Approximate values from a learned model for real and hypothetical materials (not simulated directly).

ML-r2SCAN predicts that Ti₅Pt₂B₈ [P-3m1] has a predicted energy band gap of 0.00 eV.
ML-r²SCAN+rVV10 with HSE06 band edges predicts that interstitial hydrogen (Hᵢ) in Te [P3₁21] (in the growth that favours it most) (remark: further charges may be stable) has a defect formation energy at mid-gap of 1.69 eV.